Machine-learning estimates, not calculations

zinc-blende boron nitride, Y–Nb defect pair (Y_B–Nb_B) by estimated HSE (remark: shallow levels aren't counted) → transition level ε(0/1+) measured from the VBM 3.73 eV
beta-Ga2O3 [C2/m], P on O's site next to a vacancy of Ga by ML-predicted HSE (remark: shallow levels aren't counted) → transition level ε(4-/2-) measured from the VBM 3.97 eV
ceria (CeO2) [Fm-3m], Fe on Ce's site next to Li on Ce's site by surrogate HSE (remark: shallow levels aren't counted) → transition level ε(1-/0) measured from the VBM 1.1 eV
monoclinic HfO2 [P21/c], F on O's site next to interstitial Na by estimated HSE (remark: shallow levels aren't counted) → transition level ε(0/2+) measured from the VBM 5.08 eV
zinc-blende aluminium arsenide [F-43m, cubic], O–P defect pair (O_i–P_Al) by ML-predicted HSE (remark: shallow levels aren't counted) → transition level ε(1+/2+) measured from the VBM 1.08 eV
monoclinic indium gallium zinc oxide (InGaZnO4) [P2/m, monoclinic], Y–Si defect pair (Y_Ga–Si_In), alloy with ordered site occupancy by ML-estimated HSE (remark: shallow levels aren't counted) → transition level ε(1+/2+) measured from the VBM 0.02 eV
α-quartz SiO2 [P3221], Zn on Si's site next to interstitial H by ML-HSE (remark: shallow levels aren't counted) → transition level ε(3-/1-) measured from the VBM 7.5 eV
ZB gallium monoarsenide, Co–N defect pair (Co_i–N_As) by estimated HSE (remark: shallow levels aren't counted) → transition level ε(1-/1+) measured from the VBM 1.31 eV
wurtzite gallium mononitride [P6_3mc, hexagonal], Ga–F defect pair (Ga_i–F_N) by ML-HSE (remark: shallow levels aren't counted) → transition level ε(0/1+) measured from the VBM 3.02 eV
cubic Sc2O3 [Ia-3], Ag on Sc's site next to Si on O's site by ML-estimated HSE (remark: shallow levels aren't counted) → transition level ε(0/2+) measured from the VBM 3.41 eV
sapphire (aluminum(III) oxide), Sc–La defect pair (Sc_Al–La_Al) by ML-estimated HSE (remark: shallow levels aren't counted) → transition level ε(1+/2+) measured from the VBM 0.34 eV
zinc-blende GaP [F-43m], Be on Ga's site next to Mo on Ga's site by ML-estimated HSE (remark: shallow levels aren't counted) → transition level ε(2-/1-) measured from the VBM 2.12 eV